Estimated by a model fitted to DFT

## 4H-carborundum (space group P63mc), Cl-for-C substitution complexed with a S-for-C substitution
ML-estimated DFT-HSE06 results
pairing energy (energy cost of separating the pair) for (Cl_C-S_C) (q = +1) formed from Cl_C (q = 0) + S_C (q = +1): 0.85 eV

## argutite (germanium oxide), Fe-for-Ge substitution complexed with a Sc-for-Ge substitution
ML-predicted DFT-HSE06 results
pairing energy (energy cost of separating the pair) for (Fe_Ge-Sc_Ge) (q = -2) formed from Fe_Ge (q = -1) + Sc_Ge (q = -1): -0.34 eV

## zirconium(IV) silicate (ZrSiO4) (space group I41/amd), Cu-for-Si substitution complexed with a Te-for-O substitution
estimated DFT-HSE06 results
pairing energy (energy cost of separating the pair) for (Cu_Si-Te_O) (q = +1) formed from Cu_Si (q = -1) + Te_O (q = +2): 4.14 eV

## ferroelectric orthorhombic hafnium dioxide, Lu-for-Hf substitution complexed with a N-for-O substitution
ML-DFT-HSE06 results
pairing energy (energy cost of separating the pair) for (Lu_Hf-N_O) (q = +1) formed from Lu_Hf (q = -1) + N_O (q = +2): 0.5 eV

## sinoite (disilicon dinitride oxide), C-for-Si substitution complexed with a Se-for-O substitution
surrogate DFT-HSE06 results
pairing energy (energy cost of separating the pair) for (C_Si-Se_O) (q = 0) formed from C_Si (q = 0) + Se_O (q = 0): 1.35 eV

## wurtzite AlN (space group P63mc), Be on Al's site next to interstitial C
surrogate DFT-HSE06 results
pairing energy (energy cost of separating the pair) for (Be_Al-C_i) (q = -2) formed from Be_Al (q = -1) + C_i (q = -1): 0.16 eV

## α-gallium mononitride, Y-for-Ga substitution complexed with a Zn-for-Ga substitution
ML-DFT-HSE06 results
pairing energy (energy cost of separating the pair) for Fermi energy at mid-gap: 0.05 eV

## beta-gallia (space group C2/m), Hf-for-Ga substitution complexed with C at an interstitial site
ML-estimated DFT-HSE06 results
pairing energy (energy cost of separating the pair) for neutral defects: 0.21 eV

## 2H-molybdenum(IV) sulfide (space group P63/mmc), Al-for-Mo substitution complexed with a K-for-Mo substitution
surrogate DFT-HSE06 results
pairing energy (energy cost of separating the pair) for Fermi energy at mid-gap: 1.11 eV

## sapphire (aluminium oxide), C-for-O substitution complexed with a vacancy on the Al sublattice
estimated DFT-HSE06 results
pairing energy (energy cost of separating the pair) for (C_O-V_Al) (q = +1) formed from C_O (q = +3) + V_Al (q = -2): 6.03 eV

## magnesium monoxide (MgO) (space group Fm-3m), Ge-for-Mg substitution complexed with a Hf-for-Mg substitution
ML-predicted DFT-HSE06 results
pairing energy (energy cost of separating the pair) for (Ge_Mg-Hf_Mg) (q = -1) formed from Ge_Mg (q = -1) + Hf_Mg (q = 0): 1.5 eV

## low quartz (silicon(IV) oxide), Li at an interstitial site complexed with Li at an interstitial site
ML-DFT-HSE06 results
pairing energy (energy cost of separating the pair) for (Li_i-Li_i) (q = +2) formed from Li_i (q = +1) + Li_i (q = +1): -1.17 eV

## diamond-cubic Ge (space group Fd-3m), Be on Ge's site next to Ga on Ge's site
ML-DFT-HSE06 results
pairing energy (energy cost of separating the pair) for (Be_Ge-Ga_Ge) (q = -3) formed from Be_Ge (q = -2) + Ga_Ge (q = -1): -0.84 eV

## ordered Hf0.5Zr0.5O2 (space group Pc), W-for-Hf substitution complexed with Li at an interstitial site, ordered arrangement of the alloy atoms
estimated DFT-HSE06 results
pairing energy (energy cost of separating the pair) for (W_Hf-Li_i) (q = -2) formed from W_Hf (q = -3) + Li_i (q = +1): 1.04 eV

## indium gallium zinc oxide (InGaZnO4) (space group P2/m), La-for-Ga substitution complexed with K at an interstitial site, ordered arrangement of the alloy atoms
estimated DFT-HSE06 results
pairing energy (energy cost of separating the pair) for neutral defects: 0.16 eV

## rhombohedral lanthanum aluminum oxide (space group R-3c), Y-for-La substitution complexed with Cu at an interstitial site
ML-DFT-HSE06 results
pairing energy (energy cost of separating the pair) for (Y_La-Cu_i) (q = -1) formed from Y_La (q = 0) + Cu_i (q = -1): 0.28 eV

## bixbyite In2O3 (space group Ia-3), La on In's site next to interstitial Ni
ML-estimated DFT-HSE06 results
pairing energy (energy cost of separating the pair) for neutral defects: 0.15 eV

## cuprite dicopper oxide, Si-for-Cu substitution complexed with a vacancy on the O sublattice
surrogate DFT-HSE06 results
pairing energy (energy cost of separating the pair) for (Si_Cu-V_O) (q = -1) formed from Si_Cu (q = -1) + V_O (q = 0): 0.13 eV

## wurtzite zinc monoxide (space group P63mc), Ca-for-Zn substitution complexed with a Sr-for-Zn substitution
ML-DFT-HSE06 results
pairing energy (energy cost of separating the pair) for neutral defects: -0.09 eV

## diamond (carbon), substitutional B impurity complexed with a substitutional Sc impurity
ML-DFT-HSE06 results
pairing energy (energy cost of separating the pair) for (B_C-Sc_C) (q = -1) formed from B_C (q = -1) + Sc_C (q = 0): 0.18 eV

## bixbyite yttrium(III) oxide, Al-for-Y substitution complexed with a Cl-for-O substitution
ML-estimated DFT-HSE06 results
pairing energy (energy cost of separating the pair) for (Al_Y-Cl_O) (q = +4) formed from Al_Y (q = +2) + Cl_O (q = +2): 0.7 eV

## rutile tin(IV) oxide, Al-for-Sn substitution complexed with Ni at an interstitial site
surrogate DFT-HSE06 results
pairing energy (energy cost of separating the pair) for neutral defects: 2.81 eV

## CuAu-type In0.5Ga0.5As, Te-for-As substitution complexed with Ni at an interstitial site, ordered arrangement of the alloy atoms
ML-estimated DFT-HSE06 results
pairing energy (energy cost of separating the pair) for Fermi energy at mid-gap: 0.07 eV

## tetragonal SrTiO3 (space group I4/mcm), interstitial Na next to interstitial vanadium (V, which isn't a vacancy)
estimated DFT-HSE06 results
pairing energy (energy cost of separating the pair) for (Na_i-vanadium_i) (q = +2) formed from Na_i (q = +1) + vanadium_i (q = +1): 0.02 eV

## monoclinic zirconium oxide (space group P21/c), Cd-for-Zr substitution complexed with a Ti-for-Zr substitution
ML-estimated DFT-HSE06 results
pairing energy (energy cost of separating the pair) for (Cd_Zr-Ti_Zr) (q = +2) formed from Cd_Zr (q = +1) + Ti_Zr (q = +1): 0.18 eV

## ZnTe (space group F-43m), Sr on Zn's site next to W on Zn's site
ML-estimated DFT-HSE06 results
pairing energy (energy cost of separating the pair) for (Sr_Zn-W_Zn) (q = +2) formed from Sr_Zn (q = 0) + W_Zn (q = +2): 0.1 eV

## zinc-blende cadmium(II) telluride (space group F-43m), O-for-Te substitution complexed with a Zn-for-Cd substitution
ML-predicted DFT-HSE06 results
pairing energy (energy cost of separating the pair) for (O_Te-Zn_Cd) (q = 0) formed from O_Te (q = 0) + Zn_Cd (q = 0): -0.02 eV

## diamond cubic Si (space group Fd-3m), Au on Si's site next to interstitial Cu
ML-estimated DFT-HSE06 results
pairing energy (energy cost of separating the pair) for neutral defects: 1.22 eV

## zinc-blende aluminium arsenide (space group F-43m), C-for-As substitution complexed with a Sb-for-Al substitution
ML-estimated DFT-HSE06 results
pairing energy (energy cost of separating the pair) for (C_As-Sb_Al) (q = 0) formed from C_As (q = -1) + Sb_Al (q = +1): 0.68 eV

## rutile titanium(IV) oxide (space group P42/mnm), K at an interstitial site complexed with Na at an interstitial site
ML-estimated DFT-HSE06 results
pairing energy (energy cost of separating the pair) for (K_i-Na_i) (q = +2) formed from K_i (q = +1) + Na_i (q = +1): 0 eV

## zinc-blende indium monophosphide (space group F-43m), C-for-P substitution complexed with a Ca-for-In substitution
ML-estimated DFT-HSE06 results
pairing energy (energy cost of separating the pair) for (C_P-Ca_In) (q = -1) formed from C_P (q = -1) + Ca_In (q = -1) + h⁺: 0.14 eV

## A-lanthanum(III) oxide, Sn-for-La substitution complexed with N at an interstitial site
ML-estimated DFT-HSE06 results
pairing energy (energy cost of separating the pair) for (Sn_La-N_i) (q = -2) formed from Sn_La (q = -1) + N_i (q = -1): 0.46 eV